Calculated results with some random noise added

Task: estimate the approximate HSE06 result for a hafnium–yttrium defect pair (HfAl–YAl) in α-Al2O3 (remark: some electrons of Hf_Al–Y_Al(-2) may be the host's own; some electrons of Hf_Al(-2) may be the host's own).
Answer: binding energy of the complex for Hf_Al^{2-} + Y_Al^{0} → (Hf_Al–Y_Al)^{2-} (positive means attraction) 1.07 eV

Task: estimate the approximate HSE06 result for an oxygen–tellurium defect pair (OP–TeP) in GaP (remark: the host may rearrange around O_P–Te_P(0)).
Answer: binding energy of the complex for Fermi energy at the conduction band edge (positive means attraction) 1.29 eV

Task: estimate the approximate HSE06 result for a carbon–nitrogen defect pair (C_Ga–N_i) in GaN.
Answer: E(0/+) - E_VBM 1.52 eV

Q: What does approximate HSE06 give for a magnesium–sulfur defect pair (MgZn–SO) in OZn?
A: The binding energy of the complex for neutral defects (positive means attraction) is 0.31 eV.

Task: estimate the approximate HSE06 result for a strontium–hydrogen defect pair (Sr_Hf–H_i) in ferroelectric orthorhombic HfO2.
Answer: E(3−/−) - E_VBM 4 eV

Q: What does approximate HSE06 give for C on N's site next to O on N's site in BN [F-43m]?
A: The binding energy of the complex for C_N^{-} + O_N^{+} → (C_N–O_N)^{0} (positive means attraction) is 0.85 eV.

Task: estimate the approximate HSE06 result for a titanium–yttrium defect pair (TiHf–YZr) in HfO4Zr [Pc] (alloy in an ordered configuration).
Answer: binding energy of the complex for neutral defects (positive means attraction) 0.26 eV

Q: What does approximate HSE06 give for a nitrogen–tin defect pair (NO–SnSi) in α-quartz O2Si (remark: the host may rearrange around N_O–Sn_Si(+3); N_O–Sn_Si(+3) may not be converged)?
A: The binding energy of the complex for N_O^{+} + Sn_Si^{0} + 2 h⁺ → (N_O–Sn_Si)^{3+} (positive means attraction) is 1.53 eV.

Q: What does approximate HSE06 give for a fluorine–germanium defect pair (FC–GeSi) in 4H-CSi [P63mc]?
A: The E(+/3+) - E_VBM is 0.63 eV.

Q: What does approximate HSE06 give for a zinc divacancy (VZn–VZn) in GaInO4Zn [P2/m] (alloy in an ordered configuration) (remark: v_Zn–v_Zn can rearrange into a lower defect; the host may rearrange around v_Zn(+1); a lower state of v_Zn(+1) may be missing)?
A: The binding energy of the complex for V_Zn^{2-} + V_Zn^{+} → (V_Zn–V_Zn)^{-} (positive means attraction) is 1.66 eV.

Q: What does approximate HSE06 give for an yttrium–zinc defect pair (YAl–ZnAl) in AlN?
A: The binding energy of the complex for Y_Al^{0} + Zn_Al^{0} → (Y_Al–Zn_Al)^{0} (positive means attraction) is -0.02 eV.

Task: estimate the approximate r²SCAN result for Ge migration by the interstitial mechanism in Ga2O3 [C2/m] (β-phase, charge +4) (remark: In r2SCAN a form with the displaced host atom further from the guest, or the host further rearranged, lies up to 0.1 eV below the lowest compact form).
Answer: migration energy (E_m) parallel to [0 0 1] 0.83 eV

Q: What does approximate HSE06 give for an oxygen–hydrogen defect pair (O_S–H_i) in 2H-MoS2 [P63/mmc]?
A: The binding energy of the complex for O_S^{0} + H_i^{0} → (O_S–H_i)^{0} (positive means attraction) is 0.96 eV.

Task: estimate the approximate HSE06 result for C on Si's site next to interstitial H in diamond cubic Si [Fd-3m].
Answer: E(−/0) - E_VBM 1.38 eV

Task: estimate the approximate HSE06 result for interstitial calcium (Ca_i) diffusion in O3Sc2 [Ia-3] (bixbyite, q=+2).
Answer: barrier to long-range migration in three dimensions 2.35 eV